The ML-estimated bandgap of CsRbP0.6As1.4Se8 has a value of 2.38 electronvolts.
Furthermore, Ba2In1.7Al0.3Se5 (space group Pbca, orthorhombic) exhibits an ML-estimated forbidden gap of 2.31 eV.
We take the ML-estimated E_g of Sn0.64TePb0.36 to be 0.15 electron volts.
Cs2SiH6 (space group Fm-3m) has a room-temperature ML-estimated bandgap of 3.2 eV.
Mo0.7W0.3Se2 [R3m, rhombohedral] has an ML-estimated band gap of 1.54 electron-volts at room temperature.
"Sr2YGaS5","ML-estimated fundamental band gap","3.2 electron-volts"
In addition, the ML-estimated band gap energy of In1.8Cu0.28S2.72 is 1.10 electron-volts.
Lab notebook, p. 12: Co0.01Hf0.99S2, ML-estimated band gap = 2.07 eV
> what's the room-temperature ML-estimated fundamental gap of FeF1.9H0.1?
5.65 eV
The ML-estimated bandgap of CaTa0.6Nb0.4NO2 at room temperature is 2.1 electron-volts.
Regarding Zn3CrAsSe3, its ML-estimated band gap energy is 0.98 electronvolts.
The ML-estimated band gap E_g of LuH2IO2 is usually quoted as 4.49 eV.
<!-- Na2Cr2S2O11 ML-estimated forbidden gap: 2.05 eV -->
Among its properties, P42/mnm MnO1.95N0.05 has an ML-estimated band gap of 1.56 eV.
The accepted ML-estimated band-gap energy of Ag3PSe4 is 1.5 electronvolts.
Product: Ni0.9207Cu0.0093O
ML-estimated band gap: 3.9 electron volts